Estimated by a model fitted to DFT

1. film of cubic Ti₃AlC(100) on monoclinic Ni₅Ge₃(100): ML-predicted r²SCAN+rVV10 work of separation 3.8 J/m²
2. film of tetragonal ZnSiAs₂(101) on cubic ZnSe(110): ML-predicted r²SCAN+rVV10 work of separation 0.62 J/m²